Machine-learning estimates for real and hypothetical materials (not calculations).

| crystal | symmetry | functional | ratio of absorption cross-section to particle volume for a small sphere suspended in water at wavelengths of 400 to 700 nm [μm²/μm³] |
|---|---|---|---|
| YTaBa6 | P4/mmm | ML-r2SCAN | 33.7 |
| LaV2Ni5P6 | P-1 | ML-r2SCAN | 14.6 |
| Eu2Ni3PtSb4 | P-4m2 | ML-r2SCAN | 20.8 |
| Mn2Ge3 (manganese germanide) | P63/mmc, no. 194 | ML-r2SCAN | 12.1 |
| NpSe6N6 | Immm, no. 71 | ML-r2SCAN | 11.9 |
| intermetallic Sc3Pt8Zn | R3m, no. 160 | ML-r2SCAN | 11.3 |
| intermetallic NbPt12Zn3 | P4/mmm, no. 123 | ML-r2SCAN | 10.2 |
| PtCa2GeSi2 | Fmmm, no. 69 | ML-r2SCAN | 13.0 |
| Pt2InNb6Ti6Hf | R-3m, no. 166 | ML-r2SCAN | 12.8 |
| intermetallic Ca2GaFe3 | R-3m, no. 166 | ML-r2SCAN | 23.2 |
| BaBi3Te (barium bismuth telluride) | P21/m, no. 11 | ML-r2SCAN+rVV10 | 13.8 |
| Fe8SiP2 | C2/m, no. 12 | ML-r2SCAN | 15.2 |
| Sc6Ca2O (scandium calcium oxide) | Fm-3m, no. 225 | ML-r2SCAN | 32.0 |
| intermetallic Gd3In5 | Cmcm, no. 63 | ML-r2SCAN | 15.5 |
| CaTlAs2Ir2Au3 | P213, no. 198 | ML-r2SCAN+rVV10 | 15.2 |
| intermetallic Sr3MgAg8 | R3m, no. 160 | ML-r2SCAN | 40.2 |
| BaCuGaGe2 (barium copper gallium germanide) | I-4m2, no. 119 | ML-r2SCAN | 12.1 |
| Ag2Ru5Ga9 | I4/mmm | ML-r2SCAN | 15.0 |
| Sc3Mg2Mn | P4/mmm | ML-r2SCAN | 23.4 |
| InGa2Sn2 | P4/mbm | ML-r2SCAN | 3.77 |
| NiLa4Ru | F-43m | ML-r2SCAN | 14.2 |
| Ca4CuGe3 (calcium copper germanide) | Pmm2, no. 25 | ML-r2SCAN | 15.5 |
| GeTa3S6 | P63/mcm | ML-r2SCAN | 6.89 |
| intermetallic SrAg3In9 | C2/m, no. 12 | ML-r2SCAN | 8.47 |